GeTiTe4 (P2/m) | ML-r2SCAN+rVV10 | reflection dip wavelength λ_dip 561 nm